Estimates from a network trained on simulations for real and hypothetical materials (not calculations).

According to ML-HSE06, a (101) slab of CsPClF$_{3}$ (I$\bar{4}$2m) (from the bulk band edges) has a conduction band minimum below the vacuum level of 1.38 eV.
According to ML-r2SCAN+rVV10, Ca$_{2}$MnF$_{8}$ (Pnma) has a lowest energy among non-FM spin configurations, referenced to FM of -1 meV per magnetic atom.
According to ML-r²SCAN, MgNiCu (Cmcm) has a density of electronic states at ε$_{F}$ of 0.443 per eV per atom.
According to ML-r2SCAN+rVV10, B14H10F2N2O2 (P21/c) has a hole DOS effective mass of 10.2 m_e.
According to ML-r2SCAN shifted to the HSE06 gap, ZnAl$_{2}$SiN$_{4}$ (Cmc2$_{1}$) has a direct optical absorption coefficient α at λ = 589 nm of 0.0 per μm.
According to ML-r2SCAN+U, MgVO$_{4}$ (Pm) has an electron DOS effective mass of 7.9 m_e.
According to ML-r2SCAN shifted to the HSE06 gap, IrSe$_{2}$Cl (P2$_{1}$) has a birefringence Δn at 589 nm of 0.64.
At the ML-r2SCAN with spin–orbit coupling level, K$_{2}$NaCoH$_{6}$ (P$\bar{3}$m1) shows a conduction-electron spin splitting of 0.0 meV.
According to ML-r²SCAN, IrAsSe (Pca2$_{1}$) has an elastic stiffness constant C$_{13}$ of 72 GPa.
According to ML-r²SCAN, Ag5Hf (P4/mmm) has an imaginary dielectric function ε$_{2}$ (interband only) at 3 eV of 5.77.
According to ML-r²SCAN, LiZr$_{4}$N$_{5}$ (I4/m) has a total magnetic moment per atom of 0.000 μB/atom.
At the ML-r²SCAN level, Co$_{4}$AlSi$_{4}$ (C2/m) shows a spectral width of the hyperbolic regime of 0.036 eV.
According to ML-r2SCAN+rVV10 shifted to the HSE06 gap, Cs$_{5}$Rb$_{3}$Ni$_{2}$Te$_{6}$ (Pbam) has a predicted absorption onset relative to the band gap of 0.260 eV.
According to ML-r2SCAN with spin–orbit coupling, Cs$_{6}$Sr$_{4}$Pu$_{3}$Ge$_{2}$B$_{2}$O$_{26}$ (P$\bar{1}$) has a coefficient α of the linear-in-k spin splitting in the conduction band of 0.0000 eV Å.
According to ML-r²SCAN, La$_{2}$CoGa$_{2}$ (C2/m) has a solar absorptance of an opaque sample of 43.7 %.
According to ML-r²SCAN, OsRh$_{2}$Zr$_{3}$ (P4/mmm) has a solar absorptance of an opaque sample of 41.7 %.